Machine-learning estimates, not calculations

Within surrogate r²SCAN+rVV10, R3m Sb2TeSe2(0001) on F-43m GaAs(111)A is found to have a work of separation of 0.4 J/m².
Within surrogate r²SCAN+rVV10, V3S(110) [I-42m] covered by NiAs(10-11) [P63/mmc] is found to have a work of separation of 2.9 J/m².
Within surrogate r²SCAN+rVV10, Sn(100) [I41/amd] covered by TiO(20-1) [C2/m] is found to have a work of separation of 1.6 J/m².
MoC(10-11) [P-6m2] covered by Ir2Si(100) [Pnma] was studied in surrogate r²SCAN+rVV10, where its work of separation equals 5.1 J/m².
Se(10-10) [P3121] covered by AgAuF4(101) [I4/mcm] was studied in surrogate r²SCAN+rVV10, where its work of separation equals 0.3 J/m².
Within surrogate r²SCAN+rVV10, I41/amd MoB(001) on Fm-3m LaMg3(110) is found to have a work of separation of 2.9 J/m².
Within surrogate r²SCAN+rVV10, I4/mmm Na2HgO2(001) on I4/mmm Sr2ZnN2(001) is found to have a work of separation of 0.6 J/m².
Within surrogate r²SCAN+rVV10, GaAs(110) [F-43m] covered by CaZrO3(010) [Pnma] is found to have a work of separation of 0.9 J/m².
Within surrogate r²SCAN+rVV10, WB(001) [I41/amd] covered by TaB(010) [Cmcm] is found to have a work of separation of 7.1 J/m².
Pm-3m TmTl(111) on Fm-3m Li3Sb(111) was studied in surrogate r²SCAN+rVV10 (remark: this method failed a lab check: work of separation), where its work of separation equals 1.2 J/m².
SrCl2(111) [Fm-3m] covered by NbN(10-10) [P-6m2] was studied in surrogate r²SCAN+rVV10 (remark: this method failed a lab check: work of separation), where its work of separation equals 0.3 J/m².
Within surrogate r²SCAN+rVV10, tugarinovite-structured MoO2(−101) with a TiN(001) overlayer (remark: this method has passed no lab check, and failed one on pairs that react) is found to have a work of separation of 2 J/m².
Within surrogate r²SCAN+rVV10, Au(001) on Ta-ended Ta2AlC(0001) (211 MAX structure) (remark: this method has passed no lab check, and failed one on pairs that react) is found to have a work of separation of 4.2 J/m².
HfIr3(111) [Pm-3m] covered by Sn(101) [I41/amd] was studied in surrogate r²SCAN+rVV10, where its work of separation equals 3.1 J/m².
Within surrogate r²SCAN+rVV10, Fm-3m Pt(110) on Fm-3m Li2O(111) (remark: this method failed a lab check: work of separation) is found to have a work of separation of 1.5 J/m².
Within surrogate r²SCAN+rVV10, TiAl-ended antiperovskite-structured Ti3AlC(001) with a RuAl(110) overlayer (remark: this method has passed no lab check, and failed one on pairs that react) is found to have a work of separation of 3.9 J/m².